Crystal; Symmetry; Case; Functional; Remark; Result
Cr3Ge on c-BN(001); -; -; ML-r²SCAN with HSE06 band edges; this method failed a lab check; Ec − EF at the interface 3.27 eV
Y3Ga4(110) slab; Immm; -; ML-DFT-PBEsol; -; surface energy 1.21 J m-2
HfO2 covered by RePt; -; -; ML-DFT-r2SCAN; "a learned potential made the glass; this method failed a lab check"; Φm,eff 4.64 eV
bilayer ZnSe2; -; -; ML-r²SCAN+rVV10; this method failed a lab check; ideal work of separation 0.358 J m-2
Ge3SO2; P3m1; neutral S vacancy (VS), S-rich; ML-r²SCAN+rVV10; -; formation energy E_f 2.74 eV
Mg2TiCoNi7GeC2; I-4m2; (100) surface; ML-DFT-r2SCAN; -; surface energy 1.73 J m-2
Hg0.6875Cd0.3125Te/ZnTe on ZnTe(001); -; -; ML-HSE06 with spin–orbit coupling; this method failed a lab check; ΔEv (Hg0.6875Cd0.3125Te relative to ZnTe) 0.53 eV
Ag2BeH4(100) slab; Pnma; from the bulk band edges; ML-DFT-r2SCAN; -; ionization energy 5.68 eV
Sc5TlGa2Co2Cu2; R-3m; -; ML-DFT-r2SCAN; -; shear modulus G 48.2 GPa
RbCl(100)/CaSc2O4(001) interface; -; -; ML-r²SCAN+rVV10 with HSE06 band edges; -; ΔEv (RbCl relative to CaSc2O4) -1.37 eV
Ge/Si0.4375Ge0.5Sn0.0625, pseudomorphic on Si0.21875Ge0.78125(001); -; -; ML-HSE06 with spin–orbit coupling; this method failed a lab check; ΔEv (Ge relative to Si0.4375Ge0.5Sn0.0625) 0.31 eV
Ta6Zn35FeO37; P6/mmm; -; ML-DFT-PBEsol; -; shear modulus G 42.5 GPa